Calculated results with some random noise added

3C-SiC, N atom occupying a C site next to a V_C vacancy by approximate HSE06 → binding energy of the +2 complex 0.02 eV